Properties predicted by machine learning for materials that may not exist (not simulated directly).

Calculations on KZnAgHg2Te4 in Cmcm, no. 63 with ML-r²SCAN+rVV10 yield a CBM effective mass of 0.15 m_e.

Calculations on TbSnPb in P21/m with ML-DFT (r2SCAN) yield a bulk resistivity at room temperature of 31 μΩ-cm.

Calculations on Hf4CuGa3 in Pmm2, no. 25 with ML-DFT (r2SCAN) yield a ΔEf of -0.5 eV per atom.

With ML-DFT (r2SCAN), we obtain for a (111)-oriented Lu2Te4O11 surface in C2/c, no. 15 an ionization potential (IP) of 6.1 eV.